Learned estimates of DFT results for known or invented materials (not simulated directly)

Fe39Co11Ir2 (space group P4/mmm) | ML-r²SCAN, quasi-harmonic to first order | mean linear thermal expansion at 300 K by r2SCAN 9.7 10⁻⁶/K
CaSr3O4 (space group Pm-3m), (210) surface | ML-r²SCAN | surface energy 0.98 J/m²
CdZnBr4 (space group P-42m), (001) surface | ML-r²SCAN+rVV10 | ionization potential 7.39 eV
Co3CaPO4 (space group P2) | ML-HSEsol | formation energy -1.69 eV per atom